Learned estimates of DFT results (not first-principles results).

formula & space group & system & functional & remark & acceptor ionization energy (0/-) [eV] \\
\hline
Mg2CdZn2Te5 & I-4m2 & P on Te's site & ML-DD-RSH-CAM & further charges may be stable & 0.46 \\